Estimated by a model fitted to DFT

According to ML-predicted r2SCAN+rVV10, Pnnm CrB4(001) on P-3m1 CaCd2Sb2(0001) (remark: this method failed a lab check: work of separation) has an ideal work of separation (W_sep) of 1.6 J m-2.
At the ML-predicted r2SCAN+rVV10 level, a cubic ThN(111)/orthorhombic BaCu2Se2(100) junction (remark: this method failed a lab check: work of separation) shows an ideal work of separation (W_sep) of 2.4 J m-2.
At the ML-predicted r2SCAN+rVV10 level, Fm-3m SrS(100) on Fd-3m C(110) shows an ideal work of separation (W_sep) of 0.5 J m-2.
According to ML-predicted r2SCAN+rVV10, Fm-3m Ca(110) on P63/mmc ZrNi3(10-10) has an ideal work of separation (W_sep) of 2.6 J m-2.
According to ML-predicted r2SCAN+rVV10, a tetragonal Pd4S(001)/cubic AlAs(100) junction (remark: this method failed a lab check: work of separation) has an ideal work of separation (W_sep) of 2.9 J m-2.
According to ML-predicted r2SCAN+rVV10, a hexagonal HfB2(10-11)/cubic Na2S(111) junction (remark: this method failed a lab check: work of separation) has an ideal work of separation (W_sep) of 0.6 J m-2.
According to ML-predicted r2SCAN+rVV10, Im-3m W(110) on Fd-3m YRh2(110) has an ideal work of separation (W_sep) of 4.7 J m-2.
At the ML-predicted r2SCAN+rVV10 level, a hexagonal YSi2(10-10)/cubic PbF2(110) junction (remark: this method failed a lab check: work of separation) shows an ideal work of separation (W_sep) of 0.3 J m-2.